Machine-learning estimates, not calculations

Al2SiO5(101)–Ru(0001) interface by surrogate r2SCAN+rVV10 (remark: this method failed a lab check: a work of adhesion's change between two substrates) → ideal work of separation (W_sep) 1.1 J/m2
film of body-centered tetragonal In(110) on cubic TiIr3(110) by surrogate r2SCAN+rVV10 → separation work 3.7 J/m2
film of anti-Ruddlesden–Popper Ca4Bi2O(001) on cubic NaBr(100) by surrogate r2SCAN+rVV10 → separation work 0.3 J/m2
Fm-3m Co2FeAl(110) on Fm-3m NaF(100) by surrogate r2SCAN+rVV10 (remark: this method failed a lab check: work of separation) → separation work 0.4 J/m2
film of fcc Rh(100) on rhombohedral Bi2Te2Se(0001) by surrogate r2SCAN+rVV10 (remark: this method failed a lab check: work of separation) → separation work 1.7 J/m2
film of orthorhombic YSi(001) on fcc Ni(111) by surrogate r2SCAN+rVV10 → separation work 3.2 J/m2
film of hexagonal LaZn5(0001) on orthorhombic BaPd(010) by surrogate r2SCAN+rVV10 → separation work 1.6 J/m2
film of delafossite PtCoO2(0001) on rhombohedral ZnTiO3(10-14) by surrogate r2SCAN+rVV10 (remark: this method failed a lab check: work of separation) → separation work 2.6 J/m2
film of hexagonal Mo2GaC(0001) on CsCl-type NdHg(110) by surrogate r2SCAN+rVV10 → separation work 3.2 J/m2
film of trigonal AlPO4(0001) on trigonal BaMg2Bi2(0001) by surrogate r2SCAN+rVV10 → separation work 1.8 J/m2
film of tetragonal Hf2Si(211) on tetragonal PbTiO3(100) by surrogate r2SCAN+rVV10 (remark: this method failed a lab check: work of separation) → separation work 2.2 J/m2
film of fcc Ni(110) on cubic AgSbF6(110) by surrogate r2SCAN+rVV10 (remark: this method failed a lab check: work of separation) → separation work 1.3 J/m2